Neural-network predictions for real and hypothetical materials (not first-principles results).

We ran ML-HSE06 on K<sub>3</sub>AgRh<sub>2</sub>PbO<sub>7</sub> (P-1) and found that its electronic part of the relative permittivity (ε<sub>el</sub>) is 5.10.

We ran ML-r2SCAN on CuAlSe<sub>2</sub> (100) (P-4m2) (from the bulk band edges) and found that its ionisation energy is 5.17 eV.

We ran ML-DD-RSH-CAM on Sn on Bi's site in Bi2Te3 (R-3m) (remark: further charges may be stable) and found that its acceptor ionization energy (0/−) is 0.07 eV.

We ran ML-r2SCAN+rVV10 on As<sub>2</sub>Te<sub>3</sub> (0001) (R-3m) and found that its surface energy σ is 0.18 J m⁻².